Estimates for ideal, clean interfaces

When hexagonal NbN(10-10) on top of FeAl₆(100) is calculated with ML-r2SCAN+rVV10, the work of separation per unit area is 2.32 J/m2.